Learned estimates of DFT results (not calculations):

ML-r2SCAN with HSE06 band edges gives the N_O defect in Ba₅O₉Pt₂ (P321) (remark: further charges may be stable) a donor level (+1/0) above Ev of 0.43 eV.